Machine-learning estimates, not calculations

Crystal; Space group; System; Functional; Remark; Result
β-Ga2O3; C2/m; P on Ga's site next to interstitial Cu; estimated HSE06; -; association energy (positive if bound) for neutral pair from neutral constituents 1.02 eV
rutile TiO2; P42/mnm; C on O's site next to interstitial Be; estimated HSE06; shallow levels aren't counted; (6+/8+) charge transition level below the CBM 1.44 eV
wurtzite gallium nitride; -; diffusion of interstitial tantalum, charge state +4; ML-estimated r²SCAN; -; migration barrier 1.6 eV
ZnSe; F-43m; Hf migration by the interstitial mechanism, zinc-blende, charge +4; surrogate HSE06; -; migration barrier 1.69 eV
corundum (alumina); -; complex formed by a carbon atom occupying an oxygen lattice site and interstitial potassium; ML-estimated HSE06; shallow levels aren't counted; (−/0) charge transition level above the VBM 4.68 eV
zinc blende gallium arsenide; F-43m; complex formed by an aluminum atom occupying a gallium lattice site and a phosphorus atom occupying an arsenic lattice site; ML-estimated HSE06; -; association energy (positive if bound) for EF at the VBM 0.04 eV
monoclinic zirconia; -; complex formed by a hafnium atom occupying a zirconium lattice site and interstitial nitrogen; ML-predicted HSE06; -; association energy (positive if bound) for Hf_Zr^0 + N_i^2+ ⇌ (Hf_Zr–N_i)^2+ 0.03 eV
rutile SnO2; P42/mnm; Al on Sn's site next to Sc on Sn's site; surrogate HSE06; -; association energy (positive if bound) for EF at midgap -0.18 eV